Output of a DFT surrogate.

Formula & Space group & Theory & Remark & Result \\
\hline
a-(SiO2)0.639(Al2O3)0.252(P2O5)0.109 & - & ML-r2SCAN+rVV10 & a learned potential made the glass & mean nearest-neighbour bond distance 1.660 Å \\
tetragonal TiGa4Co3Cu8 & P4/mmm & ML-DFT-r2SCAN & - & absorptive part ε2 of the complex permittivity for 633 nm light 20.8 \\